Compound, Space group, System, Method, Surface formation energy [J/m^2]
Zn₄CuHf(101̄1) surface, "P6̄m2, hexagonal", -, ML-GGA-PBEsol, 1.68
LiY4N4, I4/mmm, (103) surface, ML-r²SCAN, 1.19